Surrogate-model predictions for materials that may not exist (not simulated directly):

When a native P interstitial in tetragonal ordered In0.5Al0.5P [P-4m2] is calculated with ML-HSE06 (remark: further charges may be stable), the (0/-1) defect level above the top of the valence band is 1.4 eV.
We ran ML-r²SCAN on a monoclinic AlB3C3(10-1) slab [P21/c] (from the bulk band edges) and found that its ionization potential is 4.9 eV.
We ran ML-r²SCAN+rVV10 on a monoclinic AlNdBa2O5(001) slab [P21] (remark: 4f levels left out) and found that its ionization potential is 4.3 eV.
When orthorhombic SbAs3ICl3O8 [Cmcm] is calculated with ML-r²SCAN+rVV10, the CBM effective mass is 0.8 m_0.
When F on S's site in La3NiGaS7 [P63] is calculated with ML-r²SCAN+rVV10 with HSE06 band edges (remark: further charges may be stable), the (+1/0) defect level above the top of the valence band is 2.1 eV.
We ran ML-r²SCAN+U on an orthorhombic InTi2O4(111) slab [Fdd2] and found that its surface energy per unit area is 0.6 J/m2.
When the (01-12) surface of Mg2ZrPt3 [P-3m1] is calculated with ML-r²SCAN, the WF is 4.0 eV.
We ran ML-HSE06 with spin–orbit coupling on CdTe/Hg0.625Cd0.375Te on InAs(001) (remark: this method failed a lab check) and found that its valence-band offset (first layer minus the second layer) is -0.3 eV.
When monoclinic RuSTe [P21/c] (at 300 K) is calculated with ML-r²SCAN, the isotopically pure lattice thermal conductivity is 20 W/(m·K).
When a cubic FeRh2Si(110) slab [Fm-3m] is calculated with ML-r²SCAN, the WF is 4.8 eV.
We ran ML-r²SCAN on YSrPO [P3121] and found that its CBM effective mass is 0.7 m_0.
We ran ML-r²SCAN on zinc in hexagonal close-packed cobalt at 750 K and found that its intergranular segregation free energy is -0.1 eV.
When triclinic C16H16N4OS [P-1] is calculated with ML-r²SCAN+rVV10, the shear modulus of elasticity is 5 GPa.
When YFe7Au8O16 [Fdd2] is calculated with ML-r²SCAN, the CBM effective mass is 4 m_0.
When Ba8Rh2N [C2/m] is calculated with ML-r²SCAN+rVV10, the free-carrier plasma frequency is 1.6 eV.
We ran ML-HSE06 on N substituting for Bi in half-Heusler BiNiDy (remark: further charges may be stable; 4f levels left out) and found that its (0/-1) defect level above the top of the valence band is 0.1 eV.
We ran ML-r²SCAN+rVV10 on monolayer WSe2 supported on Pt(111) and found that its work of separation without relaxation is 0.9 J/m2.
We ran an ML model of the study of adsorption in HSE06 (starting from r²SCAN's structures) on a tetragonal Ga2Mo3(201) slab [P4/mbm] and found that its HSE06 ΔE_ads(H) is -1.1 eV.
When tetragonal AlRhFe4 [P4/mmm] is calculated with ML-GGA-PBEsol, the room-temperature resistivity is 15 μΩ·cm.
We ran ML-r²SCAN on monoclinic VTa2Se4 [C2/m] and found that its compression modulus is 87 GPa.
When amorphous Hf62Ti32Sr6 oxide is calculated with ML-r²SCAN+rVV10 (remark: a learned potential made the glass), the Young's modulus (Y) is 133 GPa.
We ran ML-r²SCAN+U on triclinic B3MnO6 [P1] and found that its shear modulus of elasticity is 46 GPa.
We ran ML-r²SCAN+rVV10 on double perovskite TaDySr2O6 and found that its hole effective mass is 5 m_0.
When the interchange of one Ti atom and one Hf atom in trigonal Ti2HfTe6 [P-31m] (charge: 0) is calculated with ML-r²SCAN+rVV10, the site-exchange energy for two neighboring atoms is 0.3 eV.